Neither calculated nor measured, every value below is a machine-learned model's estimate of what the named method would find. Some random noise has been added.

Evaluating the defect-pair binding energy for a pair of adjacent defects in CdTe comprising the Ta_i defect and one W atom in an interstitial position (remark: all defects neutral) with ML-HSE06 gives about 3.5 eV.
The ML-r2SCAN+rVV10 prediction for the relaxed adhesion energy (work per area to split the interface, minimized over which surface keeps the impurity) of an interface holding an amount of N equivalent to 1/4 ML between Mo(110) and polar orthorhombic hafnia-type ZrO2(210) (remark: this method failed a lab check: a work of adhesion's change between two substrates) is about 1.7 J/m².
In the case of the interface between La(001) and β-YF3-type YF3(010) containing 1.2e15 atoms/cm² of B (remark: this method failed a lab check: a work of adhesion's change between two substrates), the relaxed work of separation from ML-r2SCAN+rVV10 is about 1.1 J/m2.
In ML-r2SCAN+rVV10, the interfacial work of separation associated with the interface between Sb(0001) and B-ended ScB2(11-21) (aluminium diboride structure) containing 6.7 S atoms per square nanometre (remark: this method has passed no lab check, and failed one on pairs that react) is 0.5 J/m2.
ML-HSE06 puts the pair dissociation energy (energy needed to split the neutral pair into isolated neutral defects) for the Re_Ga substitutional defect and the Mo interstitial in adjacent positions in the GaAs lattice at 1.4 eV.
ML-r2SCAN puts the work of separation for the RuAl(110)-on-ζ-Fe2N-type Mo2C(111) interface carrying 3.4 C atoms per square nanometre (remark: not checked against measurements) at 3.2 J/m2.
Within ML-r2SCAN, the separation energy per unit area (after relaxation, impurity kept on the side that minimizes the energy) for a film of Cr(110) on LiCl(001) (rock salt structure) with 0.79 ML of N at the interface (remark: not checked against measurements) comes to 0.11 J/m².
